Estimated by a model fitted to DFT

compound  symmetry  system  method  remark  result
diamond-cubic Ge  Fd-3m  S-on-Ge substitution as a nearest neighbour of substitutional Cr on the Ge site  ML-estimated HSE06  -  E_B (neutral) 0.77 eV
c-In2O3  -  Be_In-F_O pair  ML-HSE06  -  neutral complex dissociation energy 2.36 eV
zinc-blende GaP  -  1NN complex of Sb at a site normally held by Ga with Sc at a site normally held by Ga  ML-estimated HSE06  -  fixed-charge binding energy (q = 0) 0.14 eV
hexagonal La2O3  P-3m1  S on O's site next to Sn on La's site  ML-estimated HSE06  -  binding energy (positive if they attract) (Fermi level at the conduction band's bottom) 0.97 eV
β-Ga2O3  -  In on Ga's site next to Li on Ga's site  ML-HSE06  shallow levels aren't counted  ε(+1/0) referenced to the valence band edge 1.05 eV
ceria (CeO2)  Fm-3m  Sc replacing a Ce atom paired with Sc substituting for Ce  ML-predicted HSE06  -  binding energy of the pair in charge state -2 0.14 eV
monoclinic HfO2  -  Ni_i defect with Lu occupying one Hf site as its nearest neighbour  estimated HSE06  shallow levels aren't counted  transition level above valence band (0/-1) 3.55 eV
α-Al2O3  -  magnesium substituting for aluminum beside an indium atom occupying an aluminum site  surrogate HSE06  -  reaction energy gain for In_Al(+1) + Mg_Al(+1) → In_Al–Mg_Al(+2) 0.02 eV
InGaZnO4  P2/m  first-neighbour pair formed by substitutional Ge on the Zn site and one Zr atom in place of a host Zn atom, an ordered alloy  estimated HSE06  shallow levels aren't counted  +4/+2 level relative to the VBM 2.8 eV
zinc-blende InP  -  sodium in place of one indium atom beside substitutional beryllium on the indium sublattice  estimated HSE06  shallow levels aren't counted  (-1/-2) level measured from the valence band maximum 0.54 eV
monoclinic ZrO2  -  V_Zr defect immediately neighbouring a single Be atom replacing Zr  ML-HSE06  -  binding energy in the neutral charge state 1.47 eV
bulk 2H-WSe2  -  1NN complex of substitutional Ti on the W site with a single Cr interstitial  surrogate HSE06  -  pair binding energy for a Fermi level at mid-gap 1.98 eV
cubic Sc2O3  Ia-3  nearest-neighbour pair of one Si atom in place of a host Sc atom and an interstitial Fe atom  ML-predicted HSE06  -  binding energy of the +2 complex 0.42 eV
diamond cubic Si  Fd-3m  F at a Si site paired with a C_i interstitial  surrogate HSE06  -  energy gain upon F_Si(+1) + C_i(0) → F_Si–C_i(+1) 3.3 eV
BN  F-43m  interstitial Cu diffusion, zinc-blende, charge +2  estimated HSE06  -  energy barrier for diffusion (excluding formation) 1.4 eV
wurtzite GaN  P63mc  Cl_i-N_i complex  ML-HSE06  shallow levels aren't counted  position of the +1/0 level above the VBM 1.92 eV
wurtzite AlN  -  vacancy on the N sublattice as a nearest neighbour of the Be interstitial  surrogate HSE06  -  stabilization energy of the pair in v_N(+1) + Be_i(+2) → v_N–Be_i(+3) -0.55 eV
CaF2  Fm-3m  interstitial Au carrying total charge +3, fluorite-type  surrogate r2SCAN  -  migration barrier 2.31 eV
zinc-blende GaSb  -  0 state of Pd in interstitial configuration  ML-r2SCAN  -  migration barrier 0.26 eV
cubic AlAs  -  Cl_As-Sr_Al pair  surrogate HSE06  -  binding energy associated with Cl_As(+1) + Sr_Al(-1) → Cl_As–Sr_Al(0) 1.27 eV
sinoite (Si2N2O)  -  nearest-neighbor pair of Mn substituting for Si and a Lu_Si substitution  estimated HSE06  -  complex binding energy for total charge -1 0.34 eV
β-Si3N4  -  nearest-neighbor pair of yttrium on the silicon site and carbon on the silicon site  ML-predicted HSE06  shallow levels aren't counted  -1/-2 thermodynamic level (from VBM) 4.5 eV
ZnSe  F-43m  Ag migration by the vacancy mechanism, zinc-blende, on Zn's site, paired with a vacancy of Zn, charge -1  ML-predicted HSE06  -  migration barrier 1.44 eV
C  -  interstitial Zr atom [+4], diamond-cubic  ML-predicted r2SCAN  -  migration enthalpy 2.54 eV